Predictions of a model fitted to DFT for possibly hypothetical materials (not simulated directly).

Be7ZnSn8Sb16 [I-4]
functional: ML-r2SCAN
predicted band gap: 0.4 eV